These calculated values have been blurred a little, so none is exact

{"compound": "rhombohedral perovskite LaAlO3", "system": "V_Al–V_O", "method": "approximate HSE06", "(-3/-2) level relative to the valence band maximum [eV]": 4.85}
{"compound": "Hf1 O4 Zr1", "space_group": "#7", "system": "Al_Hf–Ga_Hf, compositionally ordered alloy", "method": "approximate HSE06", "remark": "the host may rearrange around Al_Hf–Ga_Hf(0)", "(-2/0) level's depth below the conduction band minimum [eV]": 3.98}
{"compound": "ferroelectric orthorhombic HfO2", "system": "C_O–Mg_Hf", "method": "approximate HSE06", "pair binding energy for EF at midgap (positive = bound) [eV]": 3.05}
{"compound": "bixbyite Y2O3", "system": "Al_Y–Si_Y", "method": "approximate HSE06", "remark": "some electrons of Al_Y–Si_Y(-2) may be the host's own", "(-2/-1) level relative to the valence band maximum [eV]": 5.35}
{"compound": "3C-SiC", "space_group": "#216", "system": "P_Si–P_Si", "method": "approximate HSE06", "pair binding energy for EF at the CBM (positive = bound) [eV]": -0.51}
{"compound": "orthorhombic Si2N2O", "system": "iron hopping between interstitial positions, +2 charge state, unpaired electrons: 4", "method": "approximate r²SCAN", "energy barrier for migration along [0 0 1] [eV]": 0.77}
{"compound": "cubic diamond (C)", "system": "Al_C–H_i", "method": "approximate HSE06", "pair binding energy for EF at the VBM (positive = bound) [eV]": 1.74}
{"compound": "α-Al2O3", "space_group": "R-3c", "system": "Ca on Al's site next to Mg on Al's site", "method": "approximate HSE06", "remark": "the host may rearrange around Ca_Al–Mg_Al(+2)", "pair binding energy for EF at the VBM (positive = bound) [eV]": 0.77}
{"compound": "diamond-cubic Ge", "space_group": "Fd-3m", "system": "Si on Ge's site next to interstitial H", "method": "approximate HSE06", "pair binding energy for Si_Ge (q = 0) + H_i (q = -1) ⇌ (Si_Ge-H_i) (q = -1) (positive = bound) [eV]": 0.77}
{"compound": "Ga1 In1 O4 Zn1", "space_group": "#10", "system": "Ga_Zn–V_O, compositionally ordered alloy", "method": "approximate HSE06", "(+1/+3) level relative to the valence band maximum [eV]": 2.47}
{"compound": "molybdenite (MoS2)", "space_group": "#194", "system": "P_S–W_Mo", "method": "approximate HSE06", "pair binding energy for neutral pair from neutral constituents (positive = bound) [eV]": 0.32}
{"compound": "alpha-quartz SiO2", "space_group": "P3221", "system": "B on Si's site", "method": "approximate HSE06", "acceptor ionization energy (-1/0) [eV]": 1.94}
{"compound": "monoclinic Ga2O3", "system": "N_O–Sn_Ga", "method": "approximate HSE06", "pair binding energy for N_O (q = +1) + Sn_Ga (q = +1) ⇌ (N_O-Sn_Ga) (q = +2) (positive = bound) [eV]": -0.55}
{"compound": "CuAu-I ordered InGaAs2", "space_group": "#115", "system": "Zn_Ga–V_In, compositionally ordered alloy", "method": "approximate HSE06", "remark": "Zn_Ga–v_In(0) can rearrange into a lower defect; the host may rearrange around Zn_Ga–v_In(0); v_In can rearrange into a lower defect", "pair binding energy for neutral pair from neutral constituents (positive = bound) [eV]": 0.86}
{"compound": "wurtzite AlN", "space_group": "#186", "system": "point defect O_N", "method": "approximate HSE06", "(-1/+1) level relative to the valence band maximum [eV]": 5.18}
{"compound": "zincite (ZnO)", "system": "Mg_Zn–H_i", "method": "approximate HSE06", "pair binding energy for neutral pair from neutral constituents (positive = bound) [eV]": 0.29}
{"compound": "diamond-cubic Si", "system": "helium hopping between interstitial positions, neutral", "method": "approximate HSE06", "ΔEm for 3D migration [eV]": 0.87}
{"compound": "monoclinic ZrO2", "space_group": "#14", "system": "Cl_O–Y_Zr", "method": "approximate HSE06", "pair binding energy for neutral pair from neutral constituents (positive = bound) [eV]": 4.65}
{"compound": "HfSiO4", "space_group": "I41/amd", "system": "B on Si's site next to Y on Hf's site", "method": "approximate HSE06", "pair binding energy for B_Si (q = 0) + Y_Hf (q = -1) ⇌ (B_Si-Y_Hf) (q = -1) (positive = bound) [eV]": 0.2}
{"compound": "wurtzite GaN", "space_group": "#186", "system": "Sn_Ga–V_N", "method": "approximate HSE06", "pair binding energy for EF at the CBM (positive = bound) [eV]": 1.78}
{"compound": "2H-WSe2", "space_group": "#194", "system": "Nb_W–V_W", "method": "approximate HSE06", "pair binding energy for Nb_W (q = -1) + V_W (q = 0) ⇌ (Nb_W-V_W) (q = -1) (positive = bound) [eV]": 0.44}
{"compound": "β-Si3N4", "space_group": "#176", "system": "C_Si–V_N", "method": "approximate HSE06", "remark": "C_Si–v_N can rearrange into a lower defect", "pair binding energy for C_Si (q = 0) + V_N (q = 0) ⇌ (C_Si-V_N) (q = 0) (positive = bound) [eV]": 2.11}
{"compound": "α-quartz GeO2", "system": "sulfur hopping between interstitial positions, +2 charge state", "method": "approximate HSE06", "ΔEm for 3D migration [eV]": 0.77}
{"compound": "MgO", "space_group": "Fm-3m", "system": "vacancy of Mg next to a vacancy of Mg", "method": "approximate HSE06", "remark": "the host may rearrange around v_Mg–v_Mg(+1); a lower state of v_Mg–v_Mg(+1) may be missing", "pair binding energy for V_Mg (q = 0) + V_Mg (q = +1) ⇌ (V_Mg-V_Mg) (q = +1) (positive = bound) [eV]": 1.74}